glassy Si-Ta-O-N (cation ratio Si:Ta = 54:46, N/(N+O) = 0.37) by ML-r²SCAN+rVV10 (remark: a learned potential made the glass) → mean bond length 1.861 Å
Au5Pt2Al2 (P-1) by ML-r2SCAN → interband ε2 (1 eV) 36.2
intermetallic Tm3Pt4 (#148) by ML-r2SCAN → reflectance (633 nm) 56.8 %
Sc4CSe (#12) by ML-r2SCAN → resistivity times mean free path along worst axis 57 ×10⁻¹⁶ Ω m²